* trigonal Zr4Rh2Ru (P3m1): ML-r2SCAN elastic constant (C44) 49.7 GPa
* rhombohedral Au7Ba3P2 (R-3m): ML-r2SCAN resistivity times mean free path along best axis 24.4 ×10⁻¹⁶ Ω m²
* monoclinic LaCaF5 (C2/c): ML-r2SCAN electron density of states mass 38 m_e
* Ni4Al3 (I4/mmm): ML-r2SCAN hydrostatic bulk modulus 181 GPa